Estimates for ideal, clean interfaces

crystal & method & remark & result \\
\hline
tetragonal ZrH2(101)/rhombohedral CaCN2(01-12) junction & estimated r²SCAN+rVV10 & this method failed a lab check: work of separation & work per unit area to separate the interface into two free surfaces 0.96 J/m2 \\
cubic LaH2(111)/hexagonal CaAgP(0001) junction & estimated r²SCAN+rVV10 & this method failed a lab check: work of separation & work per unit area to separate the interface into two free surfaces 0.76 J/m2 \\
P63/mmc InSe(0001) on P-1 Mg2V2O7(001) & estimated r²SCAN+rVV10 & - & work per unit area to separate the interface into two free surfaces 0.28 J/m2 \\
I4/mmm TiAl3(112) on C2/c BiO2(100) & estimated r²SCAN+rVV10 & this method failed a lab check: work of separation & work per unit area to separate the interface into two free surfaces 4.22 J/m2 \\
Pm-3m ThRh3(100) on Fdd2 Sr3As4(110) & estimated r²SCAN+rVV10 & this method failed a lab check: work of separation & work per unit area to separate the interface into two free surfaces 3.53 J/m2 \\
tetragonal Mo2N(101)/hexagonal Pt2Ge(11-21) junction & estimated r²SCAN+rVV10 & - & work per unit area to separate the interface into two free surfaces 4.57 J/m2 \\
orthorhombic TlI(010)/orthorhombic GeSe(100) junction & estimated r²SCAN+rVV10 & - & work per unit area to separate the interface into two free surfaces 0.39 J/m2 \\
cubic Co2MnSi(110)/tetragonal NiF2(110) junction & estimated r²SCAN+rVV10 & this method failed a lab check: work of separation & work per unit area to separate the interface into two free surfaces 0.8 J/m2 \\
SiC(110) [F-43m]/orthorhombic BaCeO3(001) junction & estimated r²SCAN+rVV10 & - & work per unit area to separate the interface into two free surfaces 2.26 J/m2 \\
tetragonal Ta5Si3(110)/hexagonal Pd2Ge(11-21) junction & estimated r²SCAN+rVV10 & - & work per unit area to separate the interface into two free surfaces 3.88 J/m2 \\
tetragonal TiAl(110)/tetragonal MgF2(110) junction & estimated r²SCAN+rVV10 & this method failed a lab check: work of separation & work per unit area to separate the interface into two free surfaces 0.64 J/m2 \\
cubic Ti3AlC(100)/hexagonal Tb(0001) junction & estimated r²SCAN+rVV10 & - & work per unit area to separate the interface into two free surfaces 2.77 J/m2 \\
monoclinic Pt3Si(10-1)/cubic AlP(100) junction & estimated r²SCAN+rVV10 & this method failed a lab check: work of separation & work per unit area to separate the interface into two free surfaces 2.23 J/m2 \\
P4/mmm FePt(100) on I-42d ZnCN2(110) & estimated r²SCAN+rVV10 & this method failed a lab check: work of separation & work per unit area to separate the interface into two free surfaces 1.2 J/m2 \\
rhombohedral Bi4Se3(0001)/rhombohedral Al2O3(0001) junction & estimated r²SCAN+rVV10 & this method failed a lab check: work of separation & work per unit area to separate the interface into two free surfaces 0.54 J/m2 \\
In(101)/Zr-terminated aluminium diboride-structured ZrB2(0001) stack & estimated r²SCAN+rVV10 & this method has passed no lab check, and failed one on pairs that react & reversible work per unit area to separate the interface into two free surfaces 3.03 J/m2 \\